A fitted model's guesses for possibly hypothetical materials (not calculations):

## Ta2LiNaSe4 [P-3m1, No. 164]
ML-rev-vdW-DF2 results
formation energy from the elements: -1.0 eV/atom

## Na12AsMg3O16 [R3m, No. 160]
ML-r2SCAN results
formation energy from the elements: -1.7 eV/atom